Machine-learning estimates (not calculations)

formula & space group & case & method & remark & result \\
\hline
amorphous Zr77Si12Ta11 & - & - & ML-r²SCAN & a learned potential made the glass & density 7.2 g/cm³ \\
Ce-Ti-Al-Co compound Ce4Ti2Al5Co6 & I4/mmm, tetragonal & (3 0 1) surface & ML-r²SCAN & - & work function 3.5 eV \\
V(110)/1L GeS & - & - & ML-r2SCAN+rVV10 with HSE06 band edges & this method failed a lab check & electron Schottky barrier 1.2 eV \\
As2S3 & P4/nmm & - & ML-DD-RSH-CAM with spin-orbit coupling & - & estimated bandgap energy 2.4 eV \\
NbC(100)/1L GaS & - & - & ML-r2SCAN+rVV10 & - & rigid work of separation 0.6 J/m^2 \\
Ta2Zn2Re2SiPt & P-1, triclinic & - & ML-r2SCAN+rVV10 & - & heat of formation -0.3 eV per atom \\
Pb–Ge–As glass (56 at.% Pb, 32 at.% Ge and 12 at.% As) & - & - & ML-r2SCAN+rVV10 & a learned potential made the glass & Young modulus 32 GPa \\
chlorine in hexagonal close-packed cobalt at 400 K & - & - & ML-r²SCAN & - & free energy of grain boundary segregation -1.1 eV \\
La-Cu-Bi compound LaCu2Bi2 & Cmcm, orthorhombic & (1 5 1) surface & ML-RPBE & - & RPBE adsorption energy of CO -0.7 eV \\
lutetium tantalum molybdenum oxide (Lu12Ta3MoO28) & P1, triclinic & - & ML-HSE & - & estimated bandgap energy 2.1 eV \\
radium samarium rhodium oxide (Ra3SmRhO6) & R-3c, rhombohedral & O vacancy (V_O) diffusion, ion charge: -2, path: the easiest & ML-HSE06 on a learned potential's paths & - & E_mig 1.0 eV \\
Ce3Co6Si2Ni8 & P4mm, tetragonal & (0 0 1) surface & ML-RPBE & - & RPBE adsorption energy of H -0.5 eV \\
rubidium vanadium oxide (RbV3O7) & C2, monoclinic & - & ML-HSE06, on the structure from r2SCAN+U & - & optical permittivity ε_opt 3.8 \\
tantalum rhodium antimonide (TaRh6Sb) & Pmmn, orthorhombic & - & ML-r²SCAN & - & estimated bandgap energy 0.0 eV \\
TiMoC2 & P21/c & (100) surface & ML-r²SCAN & - & surface energy σ 1.9 J/m^2 \\
Zr2Co2SnTe & P-4m2 & neutral Te vacancy, Te-rich & ML-r2SCAN+rVV10 & - & formation energy 5.4 eV \\